# Surrogate-model predictions for possibly hypothetical materials (not simulated directly)

- Pt2TiSi (space group Pnma), (103) surface: ML-DFT (r2SCAN) surface energy 1.8 J/m²
- Ca2SiF8 (31-2) surface (space group #12): ML-DFT (r2SCAN) surface energy 0.4 J/m²
- Y2Zr16Rh5W3 (010) surface (space group #31): ML-DFT (r2SCAN) surface energy 1.7 J/m²
- C9H13Cl2NO2 (100) surface (space group #4): ML-r2SCAN+rVV10 surface energy 0.1 J/m²
- MnO(SO4) (space group #15), (100) surface plane: ML-DFT (r2SCAN) surface energy 0.6 J/m²
- FeSiGeO6 (01-12) surface (space group #146): ML-r2SCAN+U surface energy 1.0 J/m²
- In5As3S3 (space group Cm), (111) surface: ML-r2SCAN+rVV10 surface energy 0.6 J/m²
- Mn4Ru5Ga (001) surface (space group #12): ML-DFT (r2SCAN) surface energy 2.4 J/m²
- CaBe2As2 (103) surface (space group #139): ML-r2SCAN+rVV10 surface energy 0.6 J/m²
- Ru2Co2C3 (13-3) surface (space group #12): ML-DFT (r2SCAN) surface energy 1.5 J/m²
- La4Ti3 (111) surface (space group #220): ML-r2SCAN+rVV10 surface energy 1.0 J/m²
- Mg2Ge2AsP3 (210) surface (space group #5): ML-DFT (r2SCAN) surface energy 0.8 J/m²
- Cu2GeSe2S (010) surface (space group #44): ML-DFT (r2SCAN) surface energy 0.3 J/m²
- ordered PdGa0.5Al0.5 (331) surface (space group #225): ML-DFT (r2SCAN) surface energy 1.3 J/m²
- Sc4RhGa3 (104) surface (space group #123): ML-DFT (r2SCAN) surface energy 1.3 J/m²
- GdV3O9 (111) surface (space group #11): ML-DFT (r2SCAN) surface energy 0.5 J/m²
- BiFe12Cd3Se16 (100) surface (space group #217): ML-DFT (r2SCAN) surface energy 0.5 J/m²
- Ag2Ta2Se5 (010) surface (space group #14): ML-r2SCAN+rVV10 surface energy 0.4 J/m²
- Ca3HoSn2Pd5 (0001) surface (space group #187): ML-DFT (r2SCAN) surface energy 0.9 J/m²
- Y2CBr2 (0001) surface (space group #166): ML-r2SCAN+D4 surface energy 0.1 J/m²
- LiK2Ag3As2 (0001) surface (space group #166): ML-r2SCAN+rVV10 surface energy 0.5 J/m²
- Rb2SbCl6 (100) surface (space group #225): ML-r2SCAN+rVV10 surface energy 0.2 J/m²
- Sr3InN (11-1) surface (space group #12): ML-DFT (r2SCAN) surface energy 0.5 J/m²
- Ba3SnN (0001) surface (space group #194): ML-DFT (r2SCAN) surface energy 0.4 J/m²